{"formula": "CsCoF3", "sg": "Pm-3m", "case": "at 300 K", "xc": "ML-r2SCAN+U", "median heat-carrier MFP [nm]": 11.7}
{"formula": "SrCa5S6", "sg": "C2/m", "case": "at 300 K", "xc": "ML-r2SCAN+rVV10", "median heat-carrier MFP [nm]": 46}